Estimated by a model fitted to DFT

B2 NdZn(110) on orthorhombic Ba2ZnSb2(110)
functional: estimated r2SCAN+rVV10
remark: this method failed a lab check: work of separation
work of separation (WoS): 0.92 J/m²